In9CdSc3Se19 (P6_3/m, hexagonal), Cd interstitial
functional: ML-HSE
remark: further charges may be stable
transition level above valence band (+1/0): 1.60 eV

Ca2Li2Si2O7 (P6_122, hexagonal), Ti incorporated on the Li sublattice
functional: ML-r²SCAN with HSE06 band edges
remark: further charges may be stable
transition level above valence band (+1/0): 5.03 eV

CdSe (cadmium selenide) (P6_3mc, hexagonal), interstitial H atom
functional: ML-HSE
remark: further charges may be stable
transition level above valence band (+1/0): 1.56 eV

Sr2Y2O7 (C2/m, monoclinic), C incorporated on the O sublattice
functional: ML-HSE
remark: further charges may be stable
transition level above valence band (+1/0): 2.56 eV

LaCuOS (lanthanum copper oxysulfide) (P4/nmm, tetragonal), F incorporated on the O sublattice
functional: ML-HSE
remark: further charges may be stable
transition level above valence band (+1/0): 2.87 eV

LiGeBS4 (I-4, tetragonal), Ge-on-S antisite
functional: ML-DD-RSH-CAM
remark: further charges may be stable
transition level above valence band (+1/0): 2.06 eV

GeO2 (germanium dioxide) (P4_2/mnm, tetragonal), Sb incorporated on the Ge sublattice
functional: ML-DD-RSH-CAM
remark: further charges may be stable
transition level above valence band (+1/0): 5.08 eV

MgCd3O4 (P-43m), Sc on Mg's site
functional: ML-DD-RSH-CAM
remark: further charges may be stable
transition level above valence band (+1/0): 2.77 eV

FeSi4As4 (P1, triclinic), Mo incorporated on the As sublattice
functional: ML-r²SCAN with HSE06 band edges
remark: further charges may be stable
transition level above valence band (+1/0): 0.66 eV

TaSr2N3 (C2/c, monoclinic), Mo incorporated on the Ta sublattice
functional: ML-DD-RSH-CAM
remark: further charges may be stable
transition level above valence band (+1/0): 2.68 eV

TlCdN3O6 (R3, rhombohedral), interstitial H atom
functional: ML-HSE
remark: further charges may be stable
transition level above valence band (+1/0): 1.92 eV

ordered Mg0.4Cd0.6Te0.2S0.8 (I-4m2, tetragonal), vanadium incorporated on the Mg sublattice
functional: ML-r²SCAN+rVV10 with HSE06 band edges
remark: further charges may be stable
transition level above valence band (+1/0): 0.88 eV

ordered Ge0.5Si0.5S2 (I-4, tetragonal), F incorporated on the S sublattice
functional: ML-r²SCAN with HSE06 band edges
remark: further charges may be stable
transition level above valence band (+1/0): 1.79 eV

TeSe2 (R-3m), Cl on Te's site
functional: ML-r²SCAN+rVV10 with HSE06 band edges
remark: further charges may be stable
transition level above valence band (+1/0): 0.37 eV

ordered InAs0.5P0.5 (R3m, rhombohedral), Sn incorporated on the In sublattice
functional: ML-r²SCAN+rVV10 with HSE06 band edges
remark: further charges may be stable
transition level above valence band (+1/0): 0.83 eV